Estimated by a model fitted to DFT

- diamond cubic Si, interstitial Be atom next to an interstitial Li atom: ML-HSE06 hybrid DFT binding energy E_b (Be_i (q = 0) + Li_i (q = +1) -> (Be_i-Li_i) (q = +1), positive means attraction) 0.45 eV
- monoclinic HfO2 (P21/c), Mo on Hf's site next to interstitial H: ML-estimated HSE06 hybrid DFT binding energy E_b (Mo_Hf (q = 0) + H_i (q = +1) -> (Mo_Hf-H_i) (q = +1), positive means attraction) 0.05 eV
- wurtzite GaN (P63mc), P on N's site next to interstitial Fe: estimated HSE06 hybrid DFT (remark: shallow levels aren't counted) (3+/2+) triple donor level below the conduction band 2.95 eV
- wurtzite OZn (No. 186), Hf at the Zn position next to Mg at the Zn position: ML-estimated HSE06 hybrid DFT binding energy E_b (neutral defects, positive means attraction) 0.02 eV
- monoclinic O2Zr, Ti at the Zr position next to an interstitial Na atom: ML-predicted HSE06 hybrid DFT binding energy E_b (Ti_Zr (q = +1) + Na_i (q = +1) -> (Ti_Zr-Na_i) (q = +2), positive means attraction) 0.27 eV
- θ-Al2O3, vacant Al site next to an interstitial Li atom: ML-HSE06 hybrid DFT binding energy E_b (Va_Al (q = -3) + Li_i (q = +1) -> (Va_Al-Li_i) (q = -2), positive means attraction) 3.39 eV
- Ge (No. 227), Br_i diffusion, diamond-cubic, charge state -1: surrogate HSE06 hybrid DFT migration barrier 1.25 eV
- O2Ti (No. 141), diffusion of the Fe_Ti-Va_Ti complex, anatase, charge state 0: surrogate HSE06 hybrid DFT migration barrier 2.6 eV
- O3Sc2 (No. 206), Ag_i diffusion, bixbyite, charge state 0: surrogate r2SCAN meta-GGA migration barrier 1.15 eV
- cubic InP (No. 216), Mg at the In position next to an interstitial Cu atom: ML-predicted HSE06 hybrid DFT binding energy E_b (neutral defects, positive means attraction) 1.83 eV
- C (No. 227), Co at a substitutional site next to an interstitial Cl atom: surrogate HSE06 hybrid DFT binding energy E_b (neutral defects, positive means attraction) 3.15 eV
- wurtzite AlN (P63mc), Ga on N's site next to interstitial Mn: ML-predicted HSE06 hybrid DFT (remark: shallow levels aren't counted) (2+/+) double donor level below the conduction band 3.51 eV
- ZnSe (F-43m), Fe migration by the interstitial mechanism, zinc-blende, charge +2: ML-predicted HSE06 hybrid DFT migration barrier 0.57 eV
- bixbyite In2O3 (No. 206), Mn at the In position next to Ti at the In position: estimated HSE06 hybrid DFT (remark: shallow levels aren't counted) (2+/+) double donor level above the valence band 1.12 eV
- β-Ga2O3 (No. 12), F at the O position next to an interstitial Li atom: estimated HSE06 hybrid DFT binding energy E_b (F_O (q = +1) + Li_i (q = +1) -> (F_O-Li_i) (q = +2), positive means attraction) -0.39 eV
- sinoite (N2OSi2), La at the Si position next to a vacant O site: surrogate HSE06 hybrid DFT binding energy E_b (La_Si (q = -1) + Va_O (q = +2) -> (La_Si-Va_O) (q = +1), positive means attraction) 4.72 eV
- 4H-CSi, Li at the Si position next to P at the C position: ML-predicted HSE06 hybrid DFT (remark: shallow levels aren't counted) (0/−) acceptor level above the valence band 1.06 eV
- alpha-quartz SiO2 (P3221), S on O's site next to Zn on Si's site: ML-estimated HSE06 hybrid DFT (remark: shallow levels aren't counted) (3+/2+) triple donor level above the valence band 0.56 eV
- cubic BN, Si at the B position next to Sn at the B position: estimated HSE06 hybrid DFT (remark: shallow levels aren't counted) (0/−) acceptor level above the valence band 5.59 eV
- Cu2O (No. 224), Al at the Cu position next to an interstitial H atom: ML-predicted HSE06 hybrid DFT (remark: shallow levels aren't counted) (2+/+) double donor level below the conduction band 1.95 eV
- rhombohedral perovskite AlLaO3, Lu at the Al position next to an interstitial Cu atom: ML-HSE06 hybrid DFT binding energy E_b (Lu_Al (q = 0) + Cu_i (q = +3) -> (Lu_Al-Cu_i) (q = +3), positive means attraction) 0.2 eV
- InGaZnO4 (P2/m), Mn on Zn's site next to W on Ga's site, an ordered alloy: ML-estimated HSE06 hybrid DFT binding energy E_b (neutral defects, positive means attraction) 0.09 eV
- zinc-blende SiGe (F-43m), P on Si's site next to interstitial Cr, an ordered alloy: ML-estimated HSE06 hybrid DFT binding energy E_b (P_Si (q = +1) + Cr_i (q = 0) -> (P_Si-Cr_i) (q = +1), positive means attraction) 0.23 eV
- ordered Hf0.5Zr0.5O2 (No. 7), In at the Zr position next to La at the Hf position, atomically ordered alloy: ML-HSE06 hybrid DFT binding energy E_b (In_Zr (q = 0) + La_Hf (q = 0) -> (In_Zr-La_Hf) (q = 0), positive means attraction) 0.9 eV